Estimated by a model fitted to DFT

Within ML-r²SCAN+rVV10, the TiAl (101)/MoC (101̄0) interface (remark: this method has passed no lab check, and failed one on pairs that react) is found to have a work of separation of 4.8 J/m². Within ML-r²SCAN+rVV10, P4/mmm FePd(101) on Cmc21 Si2N2O(100) (remark: this method failed a lab check: work of separation) is found to have a work of separation of 2.6 J/m². Within ML-r²SCAN+rVV10, δ-NbN (100) deposited on LaGa₂ (0001) is found to have a work of separation of 1.8 J/m². Within ML-r²SCAN+rVV10, R-3c IrF3(10-11) on Fd-3m Ge(111) is found to have a work of separation of 2.2 J/m². P4/mbm Ta3B2(110) on Pnma BaCu2Se2(001) was studied in ML-r²SCAN+rVV10 (remark: this method failed a lab check: work of separation), where its work of separation equals 3.2 J/m². I4/mcm CuAl2(110) on C2/m Ni3Sn4(001) was studied in ML-r²SCAN+rVV10, where its work of separation equals 2 J/m². P-6m2 MoC(11-20) on P2/c YTaO4(001) was studied in ML-r²SCAN+rVV10 (remark: this method failed a lab check: work of separation), where its work of separation equals 2 J/m². Hf (101̄0) deposited on Cu₂CdSiS₄ (010) was studied in ML-r²SCAN+rVV10 (remark: this method failed a lab check: work of separation), where its work of separation equals 2.1 J/m². Within ML-r²SCAN+rVV10, InP (111)B deposited on Ag₂BaSnSe₄ (010) is found to have a work of separation of 0.8 J/m². Within ML-r²SCAN+rVV10, Ge₂Sb₂Te₅ (0001) deposited on TlCl (100) is found to have a work of separation of 0.2 J/m². Co₂MnSi (111) deposited on AlAs (111)A was studied in ML-r²SCAN+rVV10 (remark: this method failed a lab check: work of separation), where its work of separation equals 2.7 J/m². Within ML-r²SCAN+rVV10, Nb₅N₆ (0001) deposited on As (0001) is found to have a work of separation of 1.8 J/m². Within ML-r²SCAN+rVV10, SrBiO₃ (011) deposited on Ba₂BiSbO₆ (0001) is found to have a work of separation of 1.7 J/m². Within ML-r²SCAN+rVV10, YbIn (100) deposited on TmOI (001) (remark: this method failed a lab check: work of separation) is found to have a work of separation of 1.1 J/m². P-62m Pd2Si(10-10) on P21/c HfO2(11-1) was studied in ML-r²SCAN+rVV10 (remark: this method failed a lab check: work of separation), where its work of separation equals 1.4 J/m². CsS (011) deposited on Cu₂ZnSiS₄ (010) was studied in ML-r²SCAN+rVV10, where its work of separation equals 0.3 J/m².